Predictions of a model fitted to DFT for possibly hypothetical materials (not first-principles results)

When RbGaCl3 in P21/c is calculated with ML-HSE06, the estimated bandgap is 5.12 eV.
When monoclinic Pr₂IrZn in P2₁/m is calculated with ML-HSE06 (remark: 4f levels left out), the estimated bandgap is 0.00 eV.
We ran ML-HSE06 on Be5O4Cl2 in Ibam and found that its estimated bandgap is 7.49 eV.
We ran ML-HSE06 on rhombohedral AgAuF₂ in R3̄m and found that its estimated bandgap is 0.87 eV.
We ran ML-HSE06 on rhombohedral Cu₂NbAlO₆ in R3 and found that its estimated bandgap is 2.99 eV.
When orthorhombic NaCuZrAs₃ in Pnma is calculated with ML-DD-RSH-CAM with spin-orbit coupling, the estimated bandgap is 0.31 eV.
We ran ML-HSE06 on cubic Rb₆O(AsO₄)F in F4̄3m and found that its estimated bandgap is 2.76 eV.
We ran ML-HSE06 on tetragonal K₁₀In₄S₁₁O₆ in I4̄2m and found that its estimated bandgap is 2.98 eV.
When CoAl2Se4 in I-4 is calculated with ML-HSE06, the estimated bandgap is 2.85 eV.
We ran ML-G0W0 with spin-orbit coupling on triclinic RbSrLiCaS₃ in P1̄ and found that its estimated bandgap is 4.76 eV.
When monoclinic Ba₂Cu₄USe₆ in P2₁/c is calculated with ML-HSE06, the estimated bandgap is 1.80 eV.
When monoclinic Ga₄HfO₈ in C2/m is calculated with ML-HSE06, the estimated bandgap is 4.69 eV.